Machine-learning estimates, not calculations

1. P6_3/mmc Ru(10-11)/R3m MoS2(0001) stack: ML-r2SCAN+rVV10 (remark: this method failed a lab check: work of separation) W_sep 1.7 J/m^2
2. P-3m1 ThCu2P2(0001)/R-3m TlBiTe2(01-12) stack: ML-r2SCAN+rVV10 W_sep 0.6 J/m^2
3. Fm-3m Pd(111)/Fd-3m YPt2(110) stack: ML-r2SCAN+rVV10 W_sep 3.6 J/m^2
4. Fm-3m TaC(100)/I4/mmm Rb2CaH4(001) stack: ML-r2SCAN+rVV10 (remark: this method failed a lab check: work of separation) W_sep 0.5 J/m^2
5. I-4 ZnIn2Se4(100) on Fd-3m MgAl2O4(100): ML-r2SCAN+rVV10 W_sep 1.1 J/m^2
6. F-43m LiZnP(110)/I4mm Pb2ZrTiO6(110) [perovskite (100)] stack: ML-r2SCAN+rVV10 W_sep 1 J/m^2
7. R3c Ag3AsSe3(11-20)/Fd-3m C(110) stack: ML-r2SCAN+rVV10 W_sep 1.5 J/m^2
8. Pt(001) on an YAlO3(100) substrate: ML-r2SCAN+rVV10 (remark: this method failed a lab check: a work of adhesion's change between two substrates) W_sep 1.6 J/m^2
9. P-3m1 BaMg2As2(0001) on R-3m RbDyS2(10-11): ML-r2SCAN+rVV10 W_sep 0.5 J/m^2
10. Pnnm Zr2Se(010)/P6_3/mmc Tm(10-11) stack: ML-r2SCAN+rVV10 W_sep 2.8 J/m^2
11. P-6m2 WN(0001) on P21/c HfO2(10-1): ML-r2SCAN+rVV10 (remark: this method failed a lab check: work of separation) W_sep 2.3 J/m^2
12. Imm2 Cu2SnTe3(101)/Pmn2_1 Cu2MgSiS4(010) stack: ML-r2SCAN+rVV10 (remark: this method failed a lab check: work of separation) W_sep 0.6 J/m^2
13. Pm-3m RuAl(110)/Ima2 Ca2Ga2O5(010) stack: ML-r2SCAN+rVV10 (remark: this method failed a lab check: work of separation) W_sep 2.2 J/m^2
14. Fm-3m Au(111)/Pnma SrY2O4(100) stack: ML-r2SCAN+rVV10 (remark: this method failed a lab check: work of separation) W_sep 0.8 J/m^2
15. Cmc2_1 WP2(010)/Pnma IrGe(001) stack: ML-r2SCAN+rVV10 W_sep 2.1 J/m^2
16. Ag(001) on a diamond-structured C(110) substrate: ML-r2SCAN+rVV10 (remark: this method failed its lab check) W_sep 2 J/m^2